Neural-network predictions:

Compound, Space group, Method, Result
Sr6CaHf(AlO3)6, R-3, ML-r2SCAN meta-GGA, average linear thermal expansivity at T = 300 K 9.0 10⁻⁶/K
Ag2Al4HgSi3Te6, "I-42d, tetragonal", "ML-r²SCAN, quasi-harmonic to first order", r²SCAN orientation-averaged coefficient of linear thermal expansion at 300 K 6.7 10⁻⁶/K
Y2Pd3Al intermetallic, "R-3m, rhombohedral", "ML-r²SCAN, quasi-harmonic to first order", r²SCAN orientation-averaged coefficient of linear thermal expansion at 300 K 12.1 10⁻⁶/K
ZnInGaO4, R3m, "ML-r²SCAN, quasi-harmonic to first order", r²SCAN orientation-averaged coefficient of linear thermal expansion at 300 K 5.5 10⁻⁶/K
ScNi2 intermetallic, "Fd-3m, cubic", "ML-r²SCAN, quasi-harmonic to first order", r²SCAN orientation-averaged coefficient of linear thermal expansion at 300 K 11.1 10⁻⁶/K
CHf2N4, "P-3m1, trigonal", ML-r2SCAN meta-GGA, average linear thermal expansivity at T = 300 K 7.1 10⁻⁶/K
scandium hafnium oxide (Sc2HfO5), "Cmcm, orthorhombic", "ML-r²SCAN, quasi-harmonic to first order", r²SCAN orientation-averaged coefficient of linear thermal expansion at 300 K 4.6 10⁻⁶/K
chromium trifluoride, "R-3c, rhombohedral", "ML-r²SCAN, quasi-harmonic to first order", r²SCAN orientation-averaged coefficient of linear thermal expansion at 300 K 18.3 10⁻⁶/K